LaIn$_{0.75}$Sc$_{0.25}$O$_3$/KSb$_{0.25}$Nb$_{0.75}$O$_3$ interface on a (001) PrScO$_3$ substrate
functional: an ML model of a dielectric-dependent hybrid+SOC
remark: this method failed a lab check
hole barrier from LaSc$_{0.25}$In$_{0.75}$O$_3$ into KNb$_{0.75}$Sb$_{0.25}$O$_3$: 0.2 eV